Estimated by a model fitted to DFT

With estimated r2SCAN, we obtain for oxygen diffusing interstitially in zincblende aluminum arsenide (q=0) a migration barrier of 2.11 eV.

Calculations on Li on Zn's site next to interstitial C in wurtzite ZnO (P63mc) with ML-predicted HSE06 yield a pair binding energy (positive if bound) for Li(Zn)[-] + C(i)[+] ⇌ (Li(Zn)–C(i))[0] of 1.22 eV.

Calculations on the Co(i)-H(i) complex in zincblende silicon carbide with surrogate HSE06 yield a pair binding energy (positive if bound) for Co(i)[+] + H(i)[-] ⇌ (Co(i)–H(i))[0] of 1.04 eV.

Calculations on iron diffusing interstitially in garnet YAG (q=+2) with ML-estimated HSE06 yield a migration barrier of 0.76 eV.

With ML-HSE06, we obtain for Al on Ga's site next to Na on Ga's site in wurtzite GaN (P63mc) (remark: shallow levels aren't counted) a transition level ε(-/2-) measured down from the CBM of 2.07 eV.

Calculations on the C(i)-Fe(i) complex in diamond cubic silicon (Fd-3m, cubic) with ML-predicted HSE06 yield a pair binding energy (positive if bound) for EF at the VBM of 0.76 eV.

With ML-estimated HSE06, we obtain for the C(S)-K(W) complex in 2H-tungsten disulfide (P63/mmc, hexagonal) (remark: shallow levels aren't counted) a transition level ε(-/2-) measured from the VBM of 1.09 eV.

Calculations on the Ca(Hf)-K(Hf) complex in monoclinic hafnium oxide with estimated HSE06 (remark: shallow levels aren't counted) yield a transition level ε(3-/5-) measured from the VBM of 2.62 eV.

Calculations on the F(As)-In(Ga) complex in zincblende gallium arsenide with estimated HSE06 (remark: shallow levels aren't counted) yield a transition level ε(0/2-) measured from the VBM of 1.29 eV.

Calculations on Be on Ga's site next to a vacancy of P in zinc-blende GaP (F-43m) with ML-predicted HSE06 (remark: shallow levels aren't counted) yield a transition level ε(-/2-) measured from the VBM of 1.73 eV.

With ML-HSE06, we obtain for the O(As)-Re(B) complex in cubic boron arsenide (F-43m, cubic) a pair binding energy (positive if bound) for O(As)[-] + Re(B)[0] ⇌ (O(As)–Re(B))[-] of 1.83 eV.

With ML-estimated HSE06, we obtain for the As(N)-Sb(Al) complex in 2H-aluminum nitride (remark: shallow levels aren't counted) a transition level ε(+/0) measured from the VBM of 3.55 eV.

Calculations on the O(In)-Si(In) complex in bixbyite indium oxide with ML-predicted HSE06 yield a pair binding energy (positive if bound) for O(In)[+] + Si(In)[+] ⇌ (O(In)–Si(In))[2+] of 0.81 eV.

With ML-HSE06, we obtain for vanadium at a substitutional site next to a beryllium interstitial in carbon (C) (Fd-3m, cubic) (remark: shallow levels aren't counted) a transition level ε(2+/+) measured from the VBM of 0.76 eV.

With ML-predicted r2SCAN, we obtain for diffusion of silicon-site fluorine via silicon vacancies in fluorite-type cobalt disilicide a migration barrier of 1.71 eV.

With ML-predicted r2SCAN, we obtain for As migration by the interstitial mechanism in YF3 (Pnma) (orthorhombic, charge +1) a migration barrier of 0.84 eV.

Calculations on the Hf(Si)-Nb(Si) complex in β-silicon nitride with ML-HSE06 (remark: shallow levels aren't counted) yield a transition level ε(0/-) measured from the VBM of 3.91 eV.

Calculations on the Ca(B)-Na(i) complex in h-boron nitride with ML-predicted HSE06 yield a pair binding energy (positive if bound) for Ca(B)[+] + Na(i)[+] ⇌ (Ca(B)–Na(i))[2+] of 0.34 eV.

Calculations on the Ba(Be)-Ni(i) complex in α-beryllium oxide with surrogate HSE06 (remark: shallow levels aren't counted) yield a transition level ε(0/2-) measured from the VBM of 8.16 eV.

Calculations on the As(Ge)-P(Ge) complex in rutile germanium dioxide with ML-estimated HSE06 yield a pair binding energy (positive if bound) for neutral defects of 1.1 eV.

Calculations on the As(O)-Lu(Sr) complex in antiferrodistortive strontium titanate with ML-HSE06 yield a pair binding energy (positive if bound) for As(O)[-] + Lu(Sr)[+] ⇌ (As(O)–Lu(Sr))[0] of 0.17 eV.

Calculations on germanium diffusing interstitially in zincblende zinc selenide (q=+4) with ML-HSE06 yield a migration barrier of 1.71 eV.

Calculations on the P(O)-Sc(Si) complex in quartz (silica) (P3221, trigonal) with ML-estimated HSE06 yield a pair binding energy (positive if bound) for neutral defects of 3.36 eV.

With surrogate HSE06, we obtain for Be on Al's site next to Zn on Al's site in α-Al2O3 (R-3c) a pair binding energy (positive if bound) for Be(Al)[0] + Zn(Al)[-] ⇌ (Be(Al)–Zn(Al))[-] of 0.27 eV.